amorphous Zr₀.₄₄La₀.₂₉Mg₀.₂₇O₁.₅₉ by ML-r2SCAN with HSE06's shift (remark: a learned potential made the glass; this method failed a lab check) => predicted Tauc gap 5.3 eV
amorphous Hf₀.₆₁Sc₀.₂₆La₀.₁₃O₁.₈ by ML-r2SCAN with HSE06's shift (remark: a learned potential made the glass; this method failed a lab check) => predicted Tauc gap 5.5 eV
amorphous As15Ge13Si52S20 by ML-r2SCAN with HSE06's shift (remark: a learned potential made the glass; this method failed a lab check) => predicted Tauc gap 1.3 eV
amorphous Zr₀.₇₉Zn₀.₂₁O₁.₇₉ by ML-r2SCAN with HSE06's shift (remark: a learned potential made the glass; this method failed a lab check) => predicted Tauc gap 5.0 eV